amorphous Si12.7Ga12.4Hf10.3O64.6 was studied in ML-r²SCAN+rVV10 (remark: a learned potential made the glass), where its Young's modulus (Y) equals 92 GPa. amorphous Nb60Mg40 oxynitride with 13% N was studied in ML-r²SCAN+rVV10 (remark: a learned potential made the glass), where its Young's modulus (Y) equals 106 GPa. Within ML-r²SCAN+rVV10, amorphous Bi35.2B2.8Al2O60 (remark: a learned potential made the glass) is found to have a Young's modulus (Y) of 42 GPa. Within ML-r²SCAN+rVV10, amorphous antimony-tellurium-sulfur (27 at.% Sb, 64 at.% Te and 9 at.% S) (remark: a learned potential made the glass) is found to have a Young's modulus (Y) of 21 GPa. Within ML-r²SCAN+rVV10, amorphous Ta22.6P6O71.4 (remark: a learned potential made the glass) is found to have a Young's modulus (Y) of 81 GPa. Within ML-r²SCAN+rVV10, amorphous Y83Si17 oxynitride with 10% N (remark: a learned potential made the glass) is found to have a Young's modulus (Y) of 108 GPa. amorphous tantalum-antimony-selenium-sulfur (36 at.% Ta, 18 at.% Sb, 31 at.% Se and 15 at.% S) was studied in ML-r²SCAN+rVV10 (remark: a learned potential made the glass), where its Young's modulus (Y) equals 59 GPa. Within ML-r²SCAN+rVV10, amorphous In23Ge11.9Sn2.2O62.8 (remark: a learned potential made the glass) is found to have a Young's modulus (Y) of 99 GPa.